# Neural-network predictions

Q: What does ML-r²SCAN give for Zn4Al6O13 (space group R-3)?
A: The formation energy is -2.73 eV per atom.

Task: estimate the ML-r²SCAN result for S9Cu2Ag (space group P3m1).
Answer: formation energy -0.08 eV per atom

Q: What does ML-r²SCAN give for Cu4MnY (space group F-43m)?
A: The formation energy is -0.14 eV per atom.

Q: What does ML-r²SCAN+rVV10 give for C18H17ClO2S (space group P-1)?
A: The formation energy is -0.11 eV per atom.